According to ML-r2SCAN+rVV10, a neutral Se vacancy in tetragonal AlCuSe4Sn (space group #82) has a M_tot(with vacancy) − M_tot(pristine) of -0.001 Bohr magnetons.